Estimated by a model fitted to DFT

β-Si3N4 (P63/m), v_{Si}-Mn_{i} associate | estimated HSE06 | binding energy of the complex ((v_{Si}-Mn_{i})[4−] from v_{Si}[4−] + Mn_{i}[0], positive if bound): 2.03 eV
sapphire (Al2O3), Nb_{Al}-Sn_{Al} associate | ML-estimated HSE06 (remark: shallow levels aren't counted) | (0/−) acceptor level above the valence band: 5.82 eV
anatase TiO2, scandium interstitial migration, q=+3 | ML-r²SCAN | migration barrier: 1.17 eV
monoclinic HfO2, B_{Hf}-Ca_{Hf} associate | ML-predicted HSE06 (remark: shallow levels aren't counted) | (0/−) acceptor level above the valence band: 0.93 eV